| compound | symmetry | theory | estimated band gap [eV] |
|---|---|---|---|
| hexagonal Sc2GaN3 | P6_1, hexagonal | ML-DFT (r2SCAN) | 2.21 |
| hexagonal WTiP3 | P6/mmm, hexagonal | ML-DFT (r2SCAN) | 0.00 |
| Ti2Ni9Si | P4/mmm | ML-DFT (r2SCAN) | 0.00 |
| cubic Pb2Cs2Se3 | I2_13, cubic | ML-r²SCAN+rVV10 | 1.51 |